A machine-learned model estimated all of the following values to approximate the stated functional; they are not calculations or measurements. Some random noise has been added.

Note that the ML-estimated HSE06 binding energy (separated minus paired, all defects neutral) for the Ni_Si substitutional defect with substitutional Zn on the Si site as its nearest neighbour in orthorhombic Si2N2O is 1.5 eV.
Applied to the Ir(111)-on-RuO2(101) (rutile structure) interface carrying 8.2e14 Cl atoms per square centimetre (remark: this method has passed no lab check, and failed one on pairs that react), ML-estimated r2SCAN+rVV10 gives the relaxed work of separation (cost per unit area of detaching the film, with the impurity on the more favourable face) as 0.42 J/m².
For a system consisting of one Bi atom in place of a host O atom next to a single Mn interstitial in α-Al2O3, the ML-estimated HSE06 binding energy (energy released when two neutral defects form a neutral pair) is 4.0 eV.
For the Ni(001)/MgO(001) (rock salt structure) interface after the addition of O at 1/2 monolayer coverage (remark: this method failed a lab check: a work of adhesion's change between two substrates), the work of separation expected from ML-estimated r2SCAN+rVV10 is 0.98 J/m2.
We report the ML-estimated HSE06 neutral binding energy (referenced to the two isolated neutral defects, positive if pairing is favoured) for the Bi_Ge substitutional defect immediately neighbouring an extra F atom between lattice sites in SiGe (F-43m) as about 1.2 eV.
For the neutral complex binding energy for Si2N2O containing one Pd atom in an interstitial position and Fe at a site normally held by N as nearest neighbours, the ML-estimated HSE06 value is about 4.3 eV.
With ML-estimated HSE06, the binding energy for interstitial Ag captured by the In vacancy in InP (remark: all defects neutral) is 3.4 eV.
Result for a pair of adjacent defects in silicon comprising Ta occupying one Si site and substitutional Zn, ML-estimated HSE06 level, pair binding energy (neutral charge states, negative if unbound): 1.37 eV.
If ML-estimated HSE06 is used for an extra S atom between lattice sites held at the vacancy-dopant cluster S4V in germanium, the resulting interstitial binding energy (relative to the existing neutral cluster and a distant neutral interstitial, positive if bound) is 1.76 eV.
Based on ML-estimated HSE06, the capture energy (drop in energy on adding one neutral interstitial to the neutral cluster) for an interstitial B atom attached to a monovacancy with one Al substituted in its first shell in germanium is estimated at 5.1 eV.
Turning to the first-neighbour pair formed by a single Ru interstitial and an interstitial Au atom in Si (remark: all defects neutral), the ML-estimated HSE06 pairwise binding energy amounts to about 0.83 eV.
